BaSrLa2MgZr3O12 [P1], at 300 K by ML-DFT (r2SCAN) => heat-capacity-weighted mean anharmonic linewidth relative to frequency (%) 4.46
Ga(SO4)F [P-1], at 300 K by ML-DFT (r2SCAN) => heat-capacity-weighted mean anharmonic linewidth relative to frequency (%) 2.32
Ni$_7$Rh$_2$O$_{10}$ [P$\bar{1}$], at a temperature of 300 K by ML-r2SCAN+U => heat-capacity-weighted mean anharmonic linewidth relative to frequency (%) 1.53
La4NiSi3O13 [P63], at 300 K by ML-DFT (r2SCAN) => heat-capacity-weighted mean anharmonic linewidth relative to frequency (%) 2.96
Nb3Cr2Fe5O16 [P1], at 300 K by ML-r2SCAN+U => heat-capacity-weighted mean anharmonic linewidth relative to frequency (%) 2.17
Hf$_2$FeNiBi$_2$ [I$\bar{4}$2d], at a temperature of 300 K by ML-DFT (r2SCAN) => heat-capacity-weighted mean anharmonic linewidth relative to frequency (%) 0.45
Cs$_6$Nd$_2$Y$_3$ScTe$_{12}$ [C2/c], at a temperature of 300 K by ML-DFT (r2SCAN) => heat-capacity-weighted mean anharmonic linewidth relative to frequency (%) 2.23
RbErS$_2$ [R$\bar{3}$m], at a temperature of 300 K by ML-r2SCAN+rVV10 => heat-capacity-weighted mean anharmonic linewidth relative to frequency (%) 1.42
SrMgGe2Te4 [P2/m], at 300 K by ML-r2SCAN+rVV10 => heat-capacity-weighted mean anharmonic linewidth relative to frequency (%) 7.12
Ba$_7$Ag$_7$Bi$_7$Se$_{22}$ [R3m], at a temperature of 300 K by ML-r2SCAN+rVV10 => heat-capacity-weighted mean anharmonic linewidth relative to frequency (%) 6.74
Ta2SbS10 [P21212], at 300 K by ML-r2SCAN+rVV10 => heat-capacity-weighted mean anharmonic linewidth relative to frequency (%) 1.44
Rb$_3$GeF$_7$ [P4/mbm], at a temperature of 300 K by ML-DFT (r2SCAN) => heat-capacity-weighted mean anharmonic linewidth relative to frequency (%) 7.90
K$_3$Sc$_2$W$_4$N$_{11}$ [Cmc2$_1$], at a temperature of 300 K by ML-DFT (r2SCAN) => heat-capacity-weighted mean anharmonic linewidth relative to frequency (%) 2.69
DyVO$_4$ [I4$_1$/amd], at a temperature of 300 K by ML-DFT (r2SCAN) => heat-capacity-weighted mean anharmonic linewidth relative to frequency (%) 2.01
Bi$_3$Fe$_2$GaO$_9$ [Cc], at a temperature of 300 K by ML-r2SCAN+U => heat-capacity-weighted mean anharmonic linewidth relative to frequency (%) 4.98
FrNd$_2$AgS$_4$ [Cmcm], at a temperature of 300 K by ML-DFT (r2SCAN) => heat-capacity-weighted mean anharmonic linewidth relative to frequency (%) 2.56
Cs$_6$UO$_6$ [R$\bar{3}$], at a temperature of 300 K by ML-r2SCAN+U => heat-capacity-weighted mean anharmonic linewidth relative to frequency (%) 5.65
Be$_2$ZnTeS$_2$ [P2$_1$], at a temperature of 300 K by ML-r2SCAN+rVV10 => heat-capacity-weighted mean anharmonic linewidth relative to frequency (%) 0.74
SnGeS2 [Pm], at 300 K by ML-r2SCAN+rVV10 => heat-capacity-weighted mean anharmonic linewidth relative to frequency (%) 2.58
OS5 [C2], at 300 K by ML-r2SCAN+rVV10 => heat-capacity-weighted mean anharmonic linewidth relative to frequency (%) 4.14
CrV(PO$_4$)$_2$ [C2/m], at a temperature of 300 K by ML-DFT (r2SCAN) => heat-capacity-weighted mean anharmonic linewidth relative to frequency (%) 0.96
Sc$_2$W$_3$O$_{12}$ [R3m], at a temperature of 300 K by ML-r2SCAN+rVV10 => heat-capacity-weighted mean anharmonic linewidth relative to frequency (%) 5.16
SrIn$_2$SnAs$_4$ [I$\bar{4}$2m], at a temperature of 300 K by ML-r2SCAN+rVV10 => heat-capacity-weighted mean anharmonic linewidth relative to frequency (%) 2.33
ordered BeTe$_{0.5}$Se$_{0.5}$ [P$\bar{4}$m2], at a temperature of 300 K by ML-r2SCAN+rVV10 => heat-capacity-weighted mean anharmonic linewidth relative to frequency (%) 0.34